crystal; symmetry; system; functional; remark; result
Sr₃(BH₄)₃(BO₃); Cmc2₁, No. 36; -; ML-r²SCAN; -; m_h 2.98 m_0
germanium-arsenic-antimony-selenium glass (22 at.% Ge, 24 at.% As, 8 at.% Sb and 46 at.% Se); -; -; ML-r2SCAN+D3; a learned potential made the glass; formation energy per atom -0.07 eV/atom
Ta₂Mn₄Zn₃C₃; C2/c, No. 15; -; ML-r²SCAN; -; intraband plasma frequency 1.60 eV
Zn3(PO4)2; P21/c; -; ML-r²SCAN; -; directionally averaged lattice thermal conductivity κ_l at 300 K for a monoisotopic composition (Peierls–Boltzmann equation, r2SCAN) 1.54 W m⁻¹ K⁻¹
monolayer HfSe₂/Tl(101̄0) interface; -; -; ML-r2SCAN+rVV10 with HSE06 band edges; this method failed a lab check; n-type SBH 0.18 eV
Cd₄ZnS₅; Cmc2₁, No. 36; point defect Li_Cd, optimal growth conditions for forming the defect; ML-r2SCAN+rVV10 with HSE06 band edges; further charges may be stable; energy of defect formation with the Fermi level at the gap centre 0.27 eV
Y₃₄.₉Si₈.₂O₃₃.₆N₂₃.₄ glass; -; -; ML-r2SCAN with HSE06's shift; "a learned potential made the glass; this method failed a lab check"; estimated Tauc optical gap 3.51 eV
Ga-Hf-Ta-O glass (cation ratio Ga:Hf:Ta = 66:20:14); -; -; ML-r2SCAN+rVV10; a learned potential made the glass; formation energy per atom -2.55 eV/atom
SrCaS₂; P4/nmm, No. 129; point defect Ca_Sr, optimal growth conditions for forming the defect; ML-r2SCAN+rVV10 with HSE06 band edges; further charges may be stable; energy of defect formation with the Fermi level at the gap centre 0.01 eV
Dy₄Bi₃Te; I4/mmm, No. 139; -; ML-r2SCAN+rVV10; 4f levels left out; estimated E_g 0.00 eV
AuAl₅S₈; F4̄3m, No. 216; -; ML-r²SCAN; without LO-TO splitting; highest-frequency Γ mode without LO–TO splitting 459 cm-1
Ca7Sc6P3H2O25; P-1; -; ML-r2SCAN, averaged at 300 K, over all directions; -; direction-averaged hole mass 11.0 m_0
Pt3Fe on amorphous Al2O3; -; -; ML-r²SCAN; "a learned potential made the glass; this method failed a lab check"; effective workfunction Φ_eff 5.20 eV
Y₂Pt₄Zn₃; Cmce, No. 64; -; ML-r²SCAN; -; E_form -0.94 eV/atom
RbLiCrO₄; P6₃, No. 173; -; ML-r²SCAN; -; estimated E_g 3.34 eV
Ba₂SnO₂S₂; C2/m, No. 12; -; ML-r²SCAN; -; ε(0) 14.9
V₆NiGe₂Sb₄P; P2₁/c, No. 14; -; ML-r²SCAN; -; intraband plasma frequency 1.51 eV
Mn4FeB5; Pnma; (001) surface; ML-r²SCAN; -; vacuum work function 4.19 eV
Tb₂Nb₃Si₅; P4/mnc, No. 128; -; ML-r²SCAN; 4f levels left out; estimated E_g 0.00 eV
MgO₂H₂(0001) grown on Nd₂O₂S(0001); -; -; ML-r2SCAN+rVV10; this method failed a lab check; separation work 0.54 J/m2
AgGeO(AsO₄); C2/c, No. 15; (100) surface; ML-r²SCAN; -; surface energy 0.54 J/m2
MgBeGe₂N₄; I4̄, No. 82; -; ML-r²SCAN; -; directionally averaged lattice thermal conductivity κ_l at 300 K for a monoisotopic composition (Peierls–Boltzmann equation, r2SCAN) 60 W m⁻¹ K⁻¹
YTl₅C₂S₉; Imm2, No. 44; -; ML-r2SCAN+rVV10; -; effective mass of electrons 0.77 m_0
Hf₂Ti₂MnN₂; R3̄m, No. 166; -; ML-GGA-PBEsol; -; bulk modulus 197 GPa
a-Nd₀.₆Sc₀.₄O₀.₉₁N₀.₃₉ gate dielectric on 4H-SiC; -; -; ML-r2SCAN with hybrid band edges; "a learned potential made the glass; this method failed a lab check; 4f levels left out"; conduction band offset (Nd₀.₆Sc₀.₄O₀.₉₁N₀.₃₉ relative to 4H-SiC) -0.19 eV
Mg₄Al₁₅SnPd₆Au₅; C2, No. 5; -; ML-r²SCAN; -; intraband plasma frequency 4.32 eV
P4/mmm PdHg(110) on P-4m2 AlInAs2(112) [zincblende (110)]; -; -; ML-r2SCAN+rVV10 with HSE06 band edges; this method failed a lab check; n-type SBH 0.71 eV
CuTe₂(010) surface; Pnnm, No. 58; -; ML-r²SCAN; -; vacuum work function 4.86 eV
Ca(YF4)2; P31; -; ML-r2SCAN+rVV10; -; effective mass of electrons 2.00 m_0
LaRu₂CP(171) surface; Cmcm, No. 63; -; ML-GGA-PBEsol; -; vacuum work function 3.60 eV
YMnCoSi₂; I4̄m2, No. 119; -; ML-r²SCAN; -; intraband plasma frequency 3.15 eV
Bi₂₅.₃B₁₈.₃O₃₈.₃N₁₈ glass; -; -; ML-r²SCAN; a learned potential made the glass; ε(0) 20.4